Task: estimate the ML-r2SCAN with HSE06's shift result for glassy Te₀.₅₃Sb₀.₃₂Si₀.₁₅ (remark: a learned potential made the glass; this method failed a lab check).
Answer: predicted E_Tauc 0.80 eV

Task: estimate the ML-vdW-DF-cx result for the rubidium barium telluride Rb₂Ba₂Te₃ [P2₁/c, monoclinic].
Answer: predicted band gap 1.84 eV